Compound; Method; Free energy of segregation to grain boundaries [eV]
B in W at 750 K; ML-DFT (r2SCAN); -3.41